Task: estimate the ML-r2SCAN result for Cu2BeSiO4 in I-42m.
Answer: shear modulus μ 57 GPa